Surrogate-model predictions

At the estimated r2SCAN+rVV10 level, cubic V$_3$Ge(110) on hexagonal Nb$_3$S$_4$(10$\bar{1}$0) shows a work of interfacial separation of 3.24 J/m2.
According to estimated r2SCAN+rVV10, tetragonal FePd(101) on B2 NdCd(111) has a work of interfacial separation of 3 J/m2.